Estimates, from a fitted model

ML-estimated band gap [eV]:
Ge3Na2Se8Zn (P212121) = 2.4
NdAl₀.₅B₄.₅IO₁₁ = 4.6
TeCd₀.₉Ag₀.₁ = 1.2
SnZnBaSe₄ = 2.3
Na₀.₆Li₀.₄K₂Sb (Fm-3m) = 1.1
NiRbPO₄ (R-3) = 4.2
Ga₂Al₂BeF₁₄ = 9.4
Ba₀.₉₇Sr₀.₀₃Ti₅O₁₁ = 3.2
TaCrBa₂O₆ = 2.6
Ta3V2ClO9 = 1.4
Li₂SrSi₀.₀₆Ge₀.₉₄S₄ = 3.7
TlBr₀.₉₂I₀.₀₈ = 2.7
Cu₃As₀.₈Sb₀.₂S₄ = 1.2
NaBr₀.₃₈I₀.₆₂ = 5.7
RbAlSnS4 = 3.0
Al₀.₇₅Fe₀.₂₅MgO₅P = 3.9